compound; space group; system; theory; remark; result
orthorhombic ordered Ga0.5Al0.5N; Pmc21, #26; C substituting for N (C_N); ML-r2SCAN with HSE06 band edges; further charges may be stable; transition level above valence band (0/-1) 1.5 eV
Ir (111)/Sr2TiO4 (001); -; -; ML-r2SCAN+rVV10 with HSE06 band edges; -; electron barrier 1.3 eV
orthorhombic BaB3C2N; Amm2, #38; -; ML-r2SCAN meta-GGA; -; plasma frequency 1.7 eV
In4AsSb3; Amm2; (010) surface; ML-r2SCAN meta-GGA; -; adsorption energy of OH by r2SCAN 0.1 eV
orthorhombic AuPd(1 1 0) slab; Pnma, #62; -; ML-DFT (PBEsol); -; work function 5.3 eV
amorphous Si0.63Ba0.27Mg0.1O0.473N0.771; -; -; ML-r2SCAN meta-GGA; a learned potential made the glass; static dielectric constant 11
monoclinic LiBa2CaLaSi2N6; Cc, #9; -; ML-r2SCAN meta-GGA; -; electronic permittivity by r2SCAN 5.5
monoclinic Bi2MoO5(1 1 1) slab; P21/c, #14; -; ML-r2SCAN+rVV10; -; surface energy 0.6 J/m2
orthorhombic Cr2MgC; Cmcm, #63; one chromium and one magnesium atom with their lattice sites swapped, charge: 0; ML-r2SCAN meta-GGA; -; energy to exchange two nearby atoms 1.4 eV
bilayer GeTeSe4; -; -; ML-r2SCAN+rVV10; this method failed a lab check; work of separation 0.28 J/m²
Sn2RhTaO6; P21/c; -; ML-r2SCAN meta-GGA; -; mean electron mass 0.7 m_e
LaLuxY1−xO3 (x = 0.75)–BaxPb1−xTiO3 (x = 0.5) heterointerface (substrate: KTaO3(001)); -; -; an ML model of a dielectric-dependent hybrid with spin–orbit coupling; this method failed a lab check; electron barrier from the first layer into the second -3.5 eV
amorphous Sc54Mo46 oxide; -; -; ML-r2SCAN+rVV10; a learned potential made the glass; formation energy -3.0 eV/atom
Fe5Si3 on Si(001); -; -; ML-r2SCAN with HSE06 band edges; this method failed a lab check; electron barrier 0.6 eV
P63/mmc AuSn(10-11) on P-3m1 Sm2O2Se(01-11); -; -; ML-r2SCAN+rVV10 with HSE06 band edges; "this method failed a lab check; 4f levels left out"; electron barrier 1.4 eV
ZnGaAlP2Se; P3m1; (11-20) surface; ML-r2SCAN meta-GGA; -; surface energy 0.7 J/m2